# Properties predicted by machine learning for known or invented materials (not first-principles results)

the interface of LaAlxSc1−xO3 (x = 0.75) with LaScO3, (001) orientation, at the in-plane lattice constant of SrTiO3 was studied in an ML model of a dielectric-dependent hybrid + spin-orbit coupling (remark: this method failed a lab check), where its conduction band offset of LaScO3 with respect to LaAl0.75Sc0.25O3 equals 0.20 eV.
the interface of KxAg1−xTaO3 (x = 0.5) with SrZrO3, (001) orientation, at the in-plane lattice constant of K0.5Na0.5NbO3 was studied in an ML model of a dielectric-dependent hybrid + spin-orbit coupling (remark: this method failed a lab check), where its conduction band offset of SrZrO3 with respect to K0.5Ag0.5TaO3 equals 1.77 eV.
the interface of β-AlxIn1−xGaO3 (x = 0.75) with β-AlxIn1−xGaO3 (x = 0.5), (010) orientation, at the in-plane lattice constant of β-Ga2O3 was studied in an ML model of a dielectric-dependent hybrid + spin-orbit coupling (remark: this method failed a lab check), where its conduction band offset of β-Al0.5In0.5GaO3 with respect to β-Al0.75In0.25GaO3 equals -0.63 eV.
the interface of SrZrO3 with SrZrxSn1−xO3 (x = 0.75), (001) orientation, at the in-plane lattice constant of PbSnO3 was studied in an ML model of a dielectric-dependent hybrid + spin-orbit coupling (remark: this method failed a lab check), where its conduction band offset of SrZr0.75Sn0.25O3 with respect to SrZrO3 equals 0.33 eV.
NaSbO3/CaSnO3 on BiAl0.25Sc0.75O3(001) was studied in an ML model of a dielectric-dependent hybrid + spin-orbit coupling (remark: this method failed a lab check), where its conduction band offset of CaSnO3 with respect to NaSbO3 equals 1.69 eV.
the interface of β-Al0.25In0.5Ga1.25O3 with β-AlInxGa1−xO3 (x = 0.25), (−201) orientation, at the in-plane lattice constant of β-AlIn0.25Ga0.75O3 was studied in an ML model of a dielectric-dependent hybrid + spin-orbit coupling (remark: this method failed a lab check), where its conduction band offset of β-AlIn0.25Ga0.75O3 with respect to β-Al0.25In0.5Ga1.25O3 equals 0.67 eV.
Within an ML model of a dielectric-dependent hybrid + spin-orbit coupling, the interface of β-(AlxGa1−x)2O3 (x = 0.375) with β-(AlxGa1−x)2O3 (x = 0.75), (010) orientation, at the in-plane lattice constant of β-Ga2O3 (remark: this method failed a lab check) is found to have a conduction band offset of β-Al1.5Ga0.5O3 with respect to β-Al0.75Ga1.25O3 of 0.69 eV.
Within an ML model of a dielectric-dependent hybrid + spin-orbit coupling, the interface of BaTiO3 with LaAlxLu1−xO3 (x = 0.25), (001) orientation, at the in-plane lattice constant of KNbO3 (remark: this method failed a lab check) is found to have a conduction band offset of LaAl0.25Lu0.75O3 with respect to BaTiO3 of 3.47 eV.